Estimates from a network trained on simulations for possibly hypothetical materials:

ML-r2SCAN+rVV10 predicts that Ca₅S₈Y₃ [R3̄m, No. 166] has a formation energy of -2.41 eV atom⁻¹.
ML-r2SCAN with HSE06's shift predicts that non-crystalline Li₀.₃₈Sb₀.₃₃Te₀.₁₈Se₀.₁₁ (remark: a learned potential made the glass; this method failed a lab check) has a predicted optical band gap Eg from the Tauc plot of 1.24 eV.
ML-DD-RSH-CAM predicts that bromine incorporated on the sulfur sublattice (Br_S) in S₂Si [I4̄2d, No. 122] (remark: further charges may be stable) has a trap level Et − Ev (-1/0) of 3.59 eV.
ML-HSE06 with spin–orbit coupling predicts that CdS0.9375Te0.0625/Cd0.3125Mg0.6875S on InP(001) (remark: this method failed a lab check) has a valence-band offset (CdS₀.₉₃₇₅Te₀.₀₆₂₅ minus Cd₀.₃₁₂₅Mg₀.₆₈₇₅S) of 0.70 eV.
ML-DFT (r2SCAN) gives a largely disordered RuTl gate on amorphous zirconia, with 7 interfacial O atoms per nm² (remark: a learned potential made the glass; this method failed a lab check) an eWF of 5.08 eV.
ML-DFT (r2SCAN) predicts that Fe₁₀LaSi₂ [Immm, No. 71] has a plasma energy ħω_p of 3.12 eV.
ML-r2SCAN+rVV10 gives a S₄SiSn(011) slab [P2₁/c, No. 14] an ionization energy of 6.52 eV.
ML-DFT (r2SCAN) gives ruthenium deposited on SiGe(110) a specific interfacial energy of 0.39 J/m2.
ML-DFT (r2SCAN) gives a neutral vacant nitrogen site (Vac_N) in BrNTi [Pmmn, No. 59] (nitrogen chemical potential at its upper limit) a defect formation energy of 2.65 eV.
ML-DFT (r2SCAN) predicts that a La₃Sn₃Zn₂(130) slab [Cmcm, No. 63] has a surface energy σ of 0.84 J/m2.
ML-DFT (r2SCAN) gives AgBaF₇Mg [P1, No. 1] a hole effective mass of 16.8 mₑ.
ML-RPBE predicts that the (110) surface of Pt2Al3 [Immm] has an E_ads(C) from RPBE of 3.44 eV.
ML-r2SCAN+U gives Mn2PuO6 [Pnnm] a me* of 2.04 mₑ.
ML-r2SCAN+U predicts that a CdCrF₅(010) slab [Immm, No. 71] (from the bulk band edges) has an ionization energy of 7.73 eV.
ML-hybrid DFT (HSE06) gives SrLa4Cu3O10 [P42/m] a high-frequency dielectric constant ε∞ of 4.66.
ML-r2SCAN+rVV10 gives As₆BeLi₂Si₃Zn [C2/c, No. 15] a r2SCAN-BTE orientationally averaged lattice thermal conductivity at 300 K in the isotopically pure limit of 5.4 W/mK.
ML-DFT (r2SCAN) gives a neutral Y vacancy in YScAgP3 [P-6m2] (Y-rich) a defect formation energy of 5.70 eV.
ML-r2SCAN+rVV10 predicts that Br₄Cs₂Se [I4/mmm, No. 139] has a hole effective mass of 11.5 mₑ.
ML-r2SCAN+rVV10 gives AsBe₃InO₃ [R3m, No. 160] a G of 73 GPa.
ML-DFT (r2SCAN) predicts that Cu₂GaSr [Fm3̄m, No. 225] has a bulk resistivity at room temperature of 38.2 micro-ohm cm.
ML-r2SCAN+rVV10 with HSE06 band edges gives pyrochlore lutetium stannate (110) on a spinel zinc chromite (100) substrate a valence-band offset (Lu₂Sn₂O₇ minus ZnCr₂O₄) of -0.82 eV.
ML-r2SCAN+rVV10 predicts that SSn [Pnma, No. 62] (T = 300 K) has a phonon thermal conductivity of the isotopically pure crystal of 2.50 W/mK.
ML-hybrid DFT (HSE06) predicts that BrSbSeSnTe [P321, No. 150] has a predicted band-gap energy of 0.91 eV.
ML-r2SCAN+rVV10 gives the hexagonal zinc oxide (112̄0)/cubic cadmium telluride (110) interface, lattice match 2 (remark: this method failed a lab check) a separation work of 0.52 J/m2.